Q: What does an ML model of a dielectric-dependent hybrid + SOC give for the interface of CaSnO3 with NaSbO3 grown on SrTiO3(001) (remark: this method failed a lab check)?
A: The conduction-band offset (second layer minus the first layer) is -1.99 eV.